Surrogate-model predictions

We ran surrogate r2SCAN+rVV10 on the Ac2O3 (01-11)/Rb2HgO2 (101) interface and found that its work of separation is 0.9 J/m². When the Cu3Al (100)/tetragonal GeO2 (101) interface is calculated with surrogate r2SCAN+rVV10 (remark: this method failed a lab check: work of separation), the work of separation is 1.9 J/m². When the TaSi2 (10-11)/KTbS2 (0001) interface is calculated with surrogate r2SCAN+rVV10 (remark: this method failed a lab check: work of separation), the work of separation is 0.4 J/m². We ran surrogate r2SCAN+rVV10 on the VIr3 (111)/Co2FeAl (111) interface and found that its work of separation is 4.6 J/m².